crystal	space group	case	theory	remark	result
cubic Mg3ScO4	Pm-3m, no. 221	-	ML-DFT-r2SCAN	-	shear modulus 114 GPa
orthorhombic BaAc2O4	Pnma, no. 62	vacancy-mediated O self-diffusion, ion charge: -2, path: the easiest	ML-HSE06 on a learned potential's paths	-	migration energy barrier 0.40 eV
orthorhombic LaPrIn2SiGe	Cmcm, no. 63	-	ML-DFT-r2SCAN	-	unscreened plasma frequency 3.20 eV
trigonal Sn3Ta5O15	P3m1, no. 156	-	ML-DFT-r2SCAN	-	shear modulus 55 GPa
Rb2ThS3	C2/m	-	ML-DFT-r2SCAN	-	electron effective mass 1.03 m_0
monoclinic Hf3Zr9N8O12	Cc, no. 9	-	ML-DFT-r2SCAN	-	shear modulus 86 GPa
tetragonal KNaAgPS4	I-4, no. 82	-	ML-DFT-HSE06	-	ε_∞ 4.22
hexagonal Y6Ge2Al	P-62m, no. 189	-	ML-DFT-r2SCAN	-	unscreened plasma frequency 1.88 eV
hexagonal BiTa2S7	P63mc, no. 186	-	ML-DFT-HSE06	-	estimated band-gap energy 0.00 eV
Pt2Sn3 in contact with germanium(001)	-	-	ML-DFT-r2SCAN	-	interfacial energy γ 0.68 J/m2
BaZr0.5Sn0.5O3/barium germanate heterostructure on a (001) LaInO3 substrate	-	-	an ML model of a dielectric-dependent hybrid + spin-orbit coupling	this method failed a lab check	CBM of BaGeO3 relative to BaZr0.5Sn0.5O3 -4.04 eV
Sn(100) on V-ended V3Si(001) (A15 structure)	-	-	ML-r²SCAN+rVV10	this method failed a lab check	work of interfacial separation per unit area 2.60 J/m2
Cs3Ba4In2I3O16	C2	I migration by the vacancy mechanism, charge: 2, path: the easiest	ML-r²SCAN on a learned potential's paths	-	migration energy barrier 2.02 eV
triclinic BiAgW2O8	P-1, no. 2	W-site vacancy (V(W)), at the chemical potential limit most favorable to the defect	ML-r²SCAN with HSE06 band edges	further charges may be stable	defect formation energy at mid-gap 2.46 eV
a-Ga56Sb4Te12Se28	-	-	ML-DFT-r2SCAN	a learned potential made the glass	ε_s 17.0
tetragonal Sr8YTm3Cu3Rh9O28	I4mm, no. 107	-	ML-r²SCAN+rVV10	4f levels left out	estimated band-gap energy 0.00 eV
Sr10MnZn3As2Se11	P-1	As migration by the vacancy mechanism, charge: 1, path: the easiest	ML-r²SCAN+rVV10 on a learned potential's paths	-	migration energy barrier 2.03 eV
amorphous Ti0.8Be0.2O1.8/gallium nitride interface	-	-	ML-r²SCAN with hybrid band edges	a learned potential made the glass; this method failed a lab check	conduction band discontinuity (barrier for electrons) 0.67 eV
Ta(110) on BaO-ended BaTiO3(001) (cubic perovskite structure)	-	-	ML-r²SCAN+rVV10 with HSE06 band edges	-	n-type barrier height -0.15 eV
Al2S3	Cc	Mg on Al's site	ML-DD-RSH-CAM	further charges may be stable	(0/-1) CTL above the VBM 1.18 eV
monoclinic BaHf(PO4)2	C2/m, no. 12	Nb substituting for Hf (Nb(Hf)), at the chemical potential limit most favorable to the defect	ML-r²SCAN with HSE06 band edges	further charges may be stable	defect formation energy at mid-gap 0.74 eV
hexagonal Ta2C (ditantalum carbide)	P63/mmc, no. 194	(20-21) surface plane	ML-DFT-r2SCAN	-	vacuum work function 4.31 eV
omega-titanium	-	Cu at infinite dilution	ML-DFT-r2SCAN	-	solution energy E_sol (elemental solute reference) 0.43 eV
Al0.875Ga0.125As/AlP on GaAs(001)	-	-	ML-HSE06 + spin-orbit coupling	this method failed a lab check	CBM of AlP relative to Al0.875Ga0.125As -0.51 eV
amorphous Mo11Si20Se35Te34	-	-	ML-DFT-r2SCAN	a learned potential made the glass	ε_s 10.6
RbNaCoMnSe3	C2/m	-	ML-DFT-r2SCAN	-	electronic contribution to the dielectric constant from r2SCAN 5.26
β-Al0.75Ga1.25O3/β-Al1.5In0.25Ga0.25O3 on β-Al0.5Ga1.5O3(−201)	-	-	an ML model of a dielectric-dependent hybrid + spin-orbit coupling	this method failed a lab check	VBM of β-Al0.75Ga1.25O3 relative to β-Al1.5In0.25Ga0.25O3 0.03 eV
tetragonal CdGeP2 (cadmium germanium diphosphide)	I-42d, no. 122	Li substituting for Cd (Li(Cd))	ML-DFT-HSE06	further charges may be stable	(0/-1) CTL above the VBM 0.00 eV
cubic Nb3Cu	Pm-3n, no. 223	(111) surface plane	ML-DFT-r2SCAN	-	vacuum work function 3.79 eV
orthorhombic Ca2Sn7Sb6Rh29	Immm, no. 71	-	ML-DFT-HSE06	-	estimated band-gap energy 0.00 eV
Tl6Mn2S7	P-3	(10-10) surface	ML-DFT-r2SCAN	-	ionisation energy 4.56 eV
triclinic Ge15H15ClN4S4	P-1, no. 2	-	ML-r²SCAN+rVV10	-	estimated band-gap energy 1.91 eV